# Machine-learning estimates

Crystal, Symmetry, System, Functional, Remark, Result
Ca2Hf2SiGePd2, "Imma, No. 74", -, ML-r²SCAN, -, predicted band gap 0.00 eV
Zr(10-10)/MoTe2 monolayer, -, -, ML-r2SCAN+rVV10, -, unrelaxed work of separation 1.80 J/m²
ordered In0.25Al0.75As, "P-43m, No. 215", silicon on the aluminum site, "an ML model of the study of a defect (r2SCAN, against HSE06's band edges, with one trapped carrier's self-interaction removed)", further charges may be stable, "defect's formation energy in mid-gap, under the growth that favours it 0.42 eV"
MgCdZnTeSe6, Pna21, -, ML-r2SCAN+rVV10, -, shear modulus 14.4 GPa
P212121 Ag2GeO3(001) on P63/mmc TiSe(10-10), -, -, ML-r2SCAN+rVV10, this method failed a lab check, work of separation 2.10 J/m²
KIBr4, I4/mcm, -, ML-r2SCAN+rVV10, -, electron effective mass 0.87 electron masses
Ir(110)/WSSe monolayer (S side down), -, -, ML-r2SCAN+rVV10 with HSE06 band edges, this method failed a lab check, electron barrier 0.78 eV
In0.125Ga0.875As/GaAs0.375P0.4375Sb0.1875 interface on a (110) Ge substrate, -, -, ML-HSE06+SOC, this method failed a lab check, hole barrier from the first layer into the second 0.00 eV
CuScSrN2, "P3, No. 143", -, ML-r²SCAN, -, formation energy -1.07 eV per atom
HfGa3Co11Sn5, R3m, (11-23) surface, ML-r²SCAN, -, surface energy 1.51 J/m²
B7AsP6, P-4, temperature: 300, ML-r2SCAN+rVV10, -, mean lattice thermal conductivity with one isotope of each element at 300 K by the Boltzmann equation in r2SCAN 262 W/(m K)
monolayer ZrSe2 on Td-MoTe2, -, -, ML-r2SCAN+rVV10, -, unrelaxed work of separation 0.27 J/m²
Ta2EuCaNa10P8, "Cmc2_1, No. 36", "tellurium on the phosphorus site, at the allowed chemical potentials that minimize its formation energy", ML-r2SCAN+rVV10 with HSE06 band edges, further charges may be stable, formation energy with Fermi level in mid gap 1.09 eV
Sn4Pd15V, "P4/mmm, No. 123", (001) surface, ML-r²SCAN, -, surface energy 1.48 J/m²
AuPd2In2Ti4, "P-6, No. 174", -, ML-HSE, -, predicted band gap 0.00 eV
I4/mcm W5Si3(110) on F-43m AlSb(110), -, -, ML-r2SCAN+rVV10 with HSE06 band edges, this method failed a lab check, electron barrier 0.86 eV